{"compound": "EuGd2ZnO5", "space_group": "P21/c", "method": "ML-r2SCAN", "estimated direct-gap volume deformation potential aV [eV]": -1.16}
{"compound": "cesium gadolinium cadmium oxide (CsGdCdO3)", "space_group": "Cmcm", "method": "ML-r2SCAN+rVV10", "estimated direct-gap volume deformation potential aV [eV]": -2.17}
{"compound": "Li7AsO6", "space_group": "Pm", "method": "ML-r2SCAN", "estimated direct-gap volume deformation potential aV [eV]": -4.89}
{"compound": "Ba3La2YZr3CrO15", "space_group": "Pc", "method": "ML-r2SCAN+U", "estimated direct-gap volume deformation potential aV [eV]": 1.17}